## NbMn₄Al₃ (R-3m)
ML-DFT-r2SCAN results
plasma frequency ω_p: 3.54 eV

## Mo₂Ni₃B₄ (P2₁/c)
ML-DFT-r2SCAN results
plasma frequency ω_p: 2.87 eV

## Sc₂Ti₂CSn₂ (I4/mmm)
ML-DFT-r2SCAN results
plasma frequency ω_p: 1.94 eV

## La₂MgGa₃ (Fmmm)
ML-DFT-r2SCAN results
plasma frequency ω_p: 2.62 eV

## CaRhAl3 (P21/m)
ML-DFT-r2SCAN results
plasma frequency ω_p: 4.31 eV

## Sc₄In₁₁Ga₁₀Sn₃ (P4/mmm)
ML-DFT-r2SCAN results
plasma frequency ω_p: 4.82 eV

## Fe₁₄RuIr (Cmmm)
ML-DFT-r2SCAN results
plasma frequency ω_p: 4.54 eV

## Y₂Au₃Al (Pmm2)
ML-DFT-r2SCAN results
plasma frequency ω_p: 4.75 eV

## ThSb (Pm-3m)
ML-r2SCAN+rVV10 results
plasma frequency ω_p: 3.64 eV

## Sr₂Rh₄Sn₃ (Pm-3m)
ML-DFT-r2SCAN results
plasma frequency ω_p: 3.07 eV

## Mn₅Ru₆Si (Immm)
ML-r2SCAN, from the Fermi surface results
average plasma frequency: 3.07 eV

## PtTi₄Co₅ (P4/mmm)
ML-DFT-r2SCAN results
plasma frequency ω_p: 3.24 eV

## YNi₅Ga₇ (Imm2)
ML-DFT-r2SCAN results
plasma frequency ω_p: 3.28 eV

## La6Ni2Ru (P21/c)
ML-DFT-r2SCAN results
plasma frequency ω_p: 1.85 eV

## Ta₄Ti₁₉Pd₂₇Pb (P-1)
ML-DFT-r2SCAN results
plasma frequency ω_p: 1.98 eV

## SrMgPt (Pnma)
ML-DFT-r2SCAN results
plasma frequency ω_p: 3.77 eV

## PdFe₅ (Amm2)
ML-DFT-r2SCAN results
plasma frequency ω_p: 6.12 eV

## BaHf₇Mn₃N₈ (C2/m)
ML-DFT-r2SCAN results
plasma frequency ω_p: 2.10 eV

## Ba₂YZrO₆ (C2/m)
ML-DFT-r2SCAN results
plasma frequency ω_p: 1.46 eV

## AgPtCuIn (I-4m2)
ML-DFT-r2SCAN results
plasma frequency ω_p: 7.65 eV

## TiVSe₃ (Cmce)
ML-DFT-r2SCAN results
plasma frequency ω_p: 0.66 eV

## La₂Ni₄AgP₃ (P-4m2)
ML-DFT-r2SCAN results
plasma frequency ω_p: 3.24 eV

## Ru4PtW (Fm-3m)
ML-DFT-r2SCAN results
plasma frequency ω_p: 6.63 eV

## V₃NbC₄ (Cmmm)
ML-DFT-r2SCAN results
plasma frequency ω_p: 5.26 eV